{"compound": "rhombohedral LaAlO₃(01-12)/tetragonal TlInTe₂(110) interface", "method": "ML-r2SCAN+rVV10 with HSE06 band edges", "band offset VBM(LaAlO₃) − VBM(TlInTe₂) [eV]": -2.00}
{"compound": "Ba₅V₃Ga₅O₁₈F₄", "space_group": "P1, No. 1", "method": "ML-r2SCAN+U", "valence-band hole effective mass [m₀]": 13.0}
{"compound": "amorphous Hf₀.₇Ta₀.₃O₂.₁₅/SiGe insulator-semiconductor interface", "method": "ML-r2SCAN with hybrid band edges", "remark": "a learned potential made the glass; this method failed a lab check", "band offset CBM(Hf₀.₇Ta₀.₃O₂.₁₅) − CBM(SiGe) [eV]": 1.59}
{"compound": "non-crystalline CoFeNbB (atomic ratio Co:Fe:Nb:B = 27:27:24:22)", "method": "ML-r2SCAN meta-GGA", "remark": "a learned potential made the glass", "E_form [eV per atom]": -0.05}
{"compound": "I4/mmm Pt2Si(100) on P-1 Bi4O7(110)", "method": "ML-r2SCAN+rVV10 with HSE06 band edges", "remark": "this method failed a lab check", "Schottky barrier Φ_n [eV]": 0.89}
{"compound": "BaMg₅Sb₄", "space_group": "P-3m1, No. 164", "system": "(10-10) facet, from the bulk band edges", "method": "ML-r2SCAN meta-GGA", "ionization potential [eV]": 3.47}
{"compound": "GdSi/GaAs(001)", "method": "ML-r2SCAN meta-GGA", "γ_int [J/m²]": -0.59}
{"compound": "amorphous Ge14Sb9Si6Se46S25", "method": "an ML model of a learned potential", "mass per unit volume [g/cm3]": 3.59}
{"compound": "BaS3Sn4O12", "space_group": "Pm", "method": "ML-r2SCAN meta-GGA", "electronic dielectric permittivity ε_el (r2SCAN meta-GGA)": 3.76}
{"compound": "amorphous As38Sb11Si17Se34", "method": "ML-r2SCAN+D3", "remark": "a learned potential made the glass", "E_form [eV per atom]": -0.09}
{"compound": "K-ended KMgF₃(001) with an Os(0001) overlayer", "method": "ML-r2SCAN+rVV10", "remark": "this method failed a lab check", "work of separation [J/m²]": 0.33}
{"compound": "amorphous La₀.₇Er₀.₃O₁.₅/InAs insulator-semiconductor interface", "method": "ML-r2SCAN with hybrid band edges", "remark": "a learned potential made the glass; this method failed a lab check; 4f levels left out", "band offset CBM(La₀.₇Er₀.₃O₁.₅) − CBM(InAs) [eV]": 3.26}
{"compound": "Al₃Ir on an amorphous SiO₂ substrate", "method": "ML-r2SCAN meta-GGA", "remark": "a learned potential made the glass; this method failed a lab check", "Φ_m,eff [eV]": 3.91}
{"compound": "Cs₂CaCl₄", "space_group": "Pnma, No. 62", "method": "ML-r2SCAN+rVV10", "remark": "without LO-TO splitting", "ω_max(Γ) [1/cm]": 308}
{"compound": "Cs3HgBr5", "space_group": "I4/mcm", "system": "(301) surface", "method": "ML-r2SCAN meta-GGA", "ionization potential [eV]": 5.74}
{"compound": "amorphous N₂O₃/WSe₂ monolayer insulator-semiconductor interface", "method": "ML-r2SCAN with hybrid band edges", "remark": "a learned potential made the glass; this method failed a lab check", "band offset CBM(N₂O₃) − CBM(WSe₂) [eV]": 0.97}
{"compound": "CaCdTe2", "space_group": "Pmc21", "system": "interstitial Cd", "method": "ML-HSE06 hybrid DFT", "remark": "further charges may be stable", "(+/0) charge transition level above the VBM [eV]": 1.57}
{"compound": "H₈C₄N₂Cl", "space_group": "P-1, No. 2", "method": "ML-r2SCAN+rVV10", "electron effective mass [m₀]": 3.8}
{"compound": "cubic CdTe(110) covered by fcc Al(100)", "method": "ML-r2SCAN+rVV10", "remark": "this method failed a lab check", "work of separation [J/m²]": 0.57}
{"compound": "HfO₂(001) [Pbca]/orthorhombic SrCO₃(101) interface", "method": "ML-r2SCAN+rVV10 with HSE06 band edges", "band offset VBM(HfO₂) − VBM(SrCO₃) [eV]": -0.33}
{"compound": "amorphous SiO2/HfO2 with an oxide layer of 50% Li and 50% Sr", "method": "ML-r2SCAN meta-GGA", "remark": "a learned potential made the glass; this method failed a lab check; the HfO2 is largely crystalline", "V_th shift [V]": -1.048}
{"compound": "Cs₂HgSn", "space_group": "Cmcm, No. 63", "method": "ML-r2SCAN meta-GGA", "valence-band hole effective mass [m₀]": 1.20}
{"compound": "tetragonal Na₃PaF₈(001)/cubic Si(110) interface, lattice match 3", "method": "ML-r2SCAN+rVV10 with HSE06 band edges", "band offset VBM(Na₃PaF₈) − VBM(Si) [eV]": -4.09}
{"compound": "ZnFe₂SiAs₄", "space_group": "I-42m, No. 121", "method": "ML-r2SCAN meta-GGA", "B_0 [GPa]": 79}